# Approximate values from a learned model for possibly hypothetical materials (not simulated directly)

ML-r2SCAN+rVV10 predicts that amorphous Ti60Nb31Ta9 oxide (remark: a learned potential made the glass) has an E of 101 GPa.